Surrogate-model predictions

P-6m2 NbN(10-10) on P-43m Cu3TaTe4(110) / ML-predicted r2SCAN+rVV10 (remark: this method failed a lab check: work of separation) / ideal work of separation: 0.6 J/m²
tetragonal HfSiS (001)/cubic FeNi3 (111) interface / ML-predicted r2SCAN+rVV10 / ideal work of separation: 2 J/m²
hexagonal technetium (0001)/cubic Ti3AlN (110) interface / ML-predicted r2SCAN+rVV10 / ideal work of separation: 4.8 J/m²
orthorhombic cadmium uranate (010)/orthorhombic calcium orthogermanate (100) interface / ML-predicted r2SCAN+rVV10 / ideal work of separation: 0.6 J/m²
Pm-3m LaCd(100) on Im-3m Li(110) / ML-predicted r2SCAN+rVV10 / ideal work of separation: 1.4 J/m²
tetragonal strontium orthotitanate (110)/hexagonal cadmium bromide (0001) interface / ML-predicted r2SCAN+rVV10 / ideal work of separation: 0.3 J/m²
hexagonal ZrNi3 (0001)/cubic VRh3 (100) interface / ML-predicted r2SCAN+rVV10 / ideal work of separation: 4.7 J/m²
cubic Sr3SnO (100)/tetragonal yttrium tetraboride (001) interface / ML-predicted r2SCAN+rVV10 / ideal work of separation: 4 J/m²
Pnnm FeAs2(010) on P-3m1 MgBe2N2(0001) / ML-predicted r2SCAN+rVV10 / ideal work of separation: 0.6 J/m²
orthorhombic tin tungstate (010)/tetragonal magnesium bismuthate (101) interface / ML-predicted r2SCAN+rVV10 / ideal work of separation: 2.5 J/m²
cubic ruthenium aluminide (111)/cubic nickel (100) interface / ML-predicted r2SCAN+rVV10 / ideal work of separation: 4.2 J/m²
Ti-ended Ti2AlN (0001) covered by gallium (010) / ML-predicted r2SCAN+rVV10 (remark: this method has passed no lab check, and failed one on pairs that react) / ideal work of separation: 3.9 J/m²
cubic lanthanum tristannide (100)/monoclinic gadolinium niobate (010) interface / ML-predicted r2SCAN+rVV10 (remark: this method failed a lab check: work of separation) / ideal work of separation: 1 J/m²
monoclinic dicopper tin trisulfide (010)/orthorhombic antimony trisulfide (100) interface / ML-predicted r2SCAN+rVV10 / ideal work of separation: 0.4 J/m²
hexagonal magnesium (0001)/tetragonal Ca4As2O (001) interface / ML-predicted r2SCAN+rVV10 (remark: this method failed a lab check: work of separation) / ideal work of separation: 0.7 J/m²
P4/nmm CuMnAs(001) on P4/mmm CoPt(100) / ML-predicted r2SCAN+rVV10 / ideal work of separation: 3.7 J/m²
cubic lanthanum tristannide (100)/cubic lithium (100) interface / ML-predicted r2SCAN+rVV10 / ideal work of separation: 1.9 J/m²
tetragonal tantalum arsenide (101)/tetragonal Zr2Ni (101) interface / ML-predicted r2SCAN+rVV10 / ideal work of separation: 3.3 J/m²
B-ended tantalum diboride (0001) covered by CuZn (110) / ML-predicted r2SCAN+rVV10 (remark: this method has passed no lab check, and failed one on pairs that react) / ideal work of separation: 2.6 J/m²
R3m InSe(0001) on R-3m CsICl2(01-12) / ML-predicted r2SCAN+rVV10 / ideal work of separation: 0.1 J/m²
TaN-ended tungsten carbide-structured tantalum nitride (10−11) covered by magnesium (0001) / ML-predicted r2SCAN+rVV10 (remark: this method has passed no lab check, and failed one on pairs that react) / ideal work of separation: 2.5 J/m²
P63mc CuI(0001)B on Pmc21 InGaN2(010) [wurtzite (10-10)] / ML-predicted r2SCAN+rVV10 / ideal work of separation: 0.4 J/m²
Fm-3m Al(100) on P63/mmc NiSb(10-10) / ML-predicted r2SCAN+rVV10 / ideal work of separation: 1.4 J/m²
hexagonal chromium aluminum carbide (0001)/tetragonal platinum manganese (110) interface / ML-predicted r2SCAN+rVV10 / ideal work of separation: 4.8 J/m²
Fm-3m Co(110) on P63/mmc Ti(10-10) / ML-predicted r2SCAN+rVV10 / ideal work of separation: 5.4 J/m²
tetragonal V8N (100)/orthorhombic GaO2H (100) interface / ML-predicted r2SCAN+rVV10 (remark: this method failed a lab check: work of separation) / ideal work of separation: 3.4 J/m²
orthorhombic Ta5B6 (010)/cubic YNiSb (100) interface / ML-predicted r2SCAN+rVV10 (remark: this method failed a lab check: work of separation) / ideal work of separation: 3.1 J/m²
Ca(111) on RhSi(110) (FeSi structure) / ML-predicted r2SCAN+rVV10 (remark: this method has passed no lab check, and failed one on pairs that react) / ideal work of separation: 2.6 J/m²
orthorhombic zirconium monogermanide (010)/cubic platinum (100) interface / ML-predicted r2SCAN+rVV10 / ideal work of separation: 4.7 J/m²
cubic aluminum antimonide (110)/titanium dioxide (110) [P42/mnm] interface / ML-predicted r2SCAN+rVV10 / ideal work of separation: 0.6 J/m²
P21/m ZrTe3(001) on P63/m Ti3Se4(10-10) / ML-predicted r2SCAN+rVV10 / ideal work of separation: 1 J/m²
rhombohedral strontium nitride bromide (10-14)/hexagonal BaAgP (0001) interface / ML-predicted r2SCAN+rVV10 / ideal work of separation: 0.5 J/m²